Estimated by a model fitted to DFT

When Pnma Ni2Si(001) on P63/mmc Ti2GaN(0001) is calculated with ML-r2SCAN+rVV10, the interfacial work of separation is 4.79 J m-2.
We ran ML-r2SCAN+rVV10 on the hexagonal LiPd (10-10)/trigonal HfTe2 (0001) interface and found that its interfacial work of separation is 1.37 J m-2.
We ran ML-r2SCAN+rVV10 on the fcc Ag (110)/orthorhombic Ag2GeS3 (110) interface (remark: this method failed a lab check: work of separation) and found that its interfacial work of separation is 1.11 J m-2.
When Fd-3m LiGa(111) on P6/mmm LaCu2(10-10) is calculated with ML-r2SCAN+rVV10, the interfacial work of separation is 1.84 J m-2.
When the tetragonal FePt (100)/cubic GaP (110) interface is calculated with ML-r2SCAN+rVV10 (remark: this method failed a lab check: work of separation), the interfacial work of separation is 2.59 J m-2.
We ran ML-r2SCAN+rVV10 on the bcc W (100)/bcc Na (111) interface and found that its interfacial work of separation is 1.4 J m-2.
We ran ML-r2SCAN+rVV10 on the hexagonal MoN (11-20)/orthorhombic SiS2 (100) interface (remark: this method failed a lab check: work of separation) and found that its interfacial work of separation is 0.93 J m-2.
When the B2 TiTc (110)/bcc Ta (110) interface is calculated with ML-r2SCAN+rVV10, the interfacial work of separation is 5.02 J m-2.
We ran ML-r2SCAN+rVV10 on the hexagonal Zr (0001)/cubic BaMoO3 (110) interface and found that its interfacial work of separation is 3.08 J m-2.
When Cu3Au (111) on B-terminated CuAl2-type Mo2B (001) is calculated with ML-r2SCAN+rVV10 (remark: this method has passed no lab check, and failed one on pairs that react), the interfacial work of separation is 3.23 J m-2.
When the tetragonal Ti3Ge (110)/hexagonal NbSi2 (10-11) interface is calculated with ML-r2SCAN+rVV10, the interfacial work of separation is 3.41 J m-2.
We ran ML-r2SCAN+rVV10 on Fm-3m La(111) on I41md TaAs(101) and found that its interfacial work of separation is 3.08 J m-2.
We ran ML-r2SCAN+rVV10 on CoAl (110) on thortveitite-type Y2Si2O7 (111) (remark: this method failed a lab check: a work of adhesion's change between two substrates) and found that its interfacial work of separation is 0.99 J m-2.
We ran ML-r2SCAN+rVV10 on the tetragonal Zr2Si (001)/L21 Co2MnAl (110) interface and found that its interfacial work of separation is 3.76 J m-2.
We ran ML-r2SCAN+rVV10 on the orthorhombic Ru2Si (010)/fcc Al (111) interface and found that its interfacial work of separation is 3.86 J m-2.
When the rhombohedral CuAlO2 (01-12)/zinc-blende BeTe (110) interface is calculated with ML-r2SCAN+rVV10, the interfacial work of separation is 0.46 J m-2.
We ran ML-r2SCAN+rVV10 on the hexagonal Ta4AlC3 (0001)/rock-salt LiH (100) interface (remark: this method failed a lab check: work of separation) and found that its interfacial work of separation is 1.98 J m-2.
We ran ML-r2SCAN+rVV10 on the orthorhombic V3B4 (110)/tetragonal Ni3P (110) interface and found that its interfacial work of separation is 4.31 J m-2.
We ran ML-r2SCAN+rVV10 on Pd(111) on V-ended SrVO3(001) (cubic perovskite structure) (remark: this method has passed no lab check, and failed one on pairs that react) and found that its interfacial work of separation is 1.57 J m-2.
We ran ML-r2SCAN+rVV10 on Ni (111) on ZrO2 (−111) (baddeleyite type) (remark: this method failed a lab check: a work of adhesion's change between two substrates) and found that its interfacial work of separation is 1.47 J m-2.
When Pm-3m Fe4N(100) on Cmcm CrB(111) is calculated with ML-r2SCAN+rVV10, the interfacial work of separation is 5.02 J m-2.
We ran ML-r2SCAN+rVV10 on the cubic FeCo (110)/rhombohedral Ti5Al2C3 (0001) interface and found that its interfacial work of separation is 4.94 J m-2.
We ran ML-r2SCAN+rVV10 on the hexagonal Ta2GaC (0001)/tetragonal MoSi2 (110) interface and found that its interfacial work of separation is 4.95 J m-2.
We ran ML-r2SCAN+rVV10 on the cubic RuAl (111)/tetragonal Zr2Si (211) interface and found that its interfacial work of separation is 5.06 J m-2.
We ran ML-r2SCAN+rVV10 on Cmc21 Bi2GeO5(100) on R-3c LaAlO3(01-12) and found that its interfacial work of separation is 1.92 J m-2.
When the orthorhombic Cd2GeAs4 (001)/triclinic HfZrO4 (001) [baddeleyite (001)] interface is calculated with ML-r2SCAN+rVV10, the interfacial work of separation is 0.7 J m-2.
When the antifluorite Rh2P (111)/cubic YB12 (111) interface is calculated with ML-r2SCAN+rVV10, the interfacial work of separation is 3.37 J m-2.
When Fm-3m Fe3Al(110) on Cc BiScO3(010) is calculated with ML-r2SCAN+rVV10 (remark: this method failed a lab check: work of separation), the interfacial work of separation is 2.41 J m-2.
We ran ML-r2SCAN+rVV10 on the tetragonal FePt (001)/monoclinic Co2Al9 (001) interface and found that its interfacial work of separation is 4.91 J m-2.
We ran ML-r2SCAN+rVV10 on Ce (111) on B-terminated CuAl2-type Mo2B (001) (remark: this method has passed no lab check, and failed one on pairs that react) and found that its interfacial work of separation is 3.45 J m-2.
We ran ML-r2SCAN+rVV10 on Fddd TiSi2(001) on P21/c MoO2(010) and found that its interfacial work of separation is 2.39 J m-2.
When the trigonal CaIr2P2 (10-10)/scheelite CaWO4 (112) interface is calculated with ML-r2SCAN+rVV10, the interfacial work of separation is 1.06 J m-2.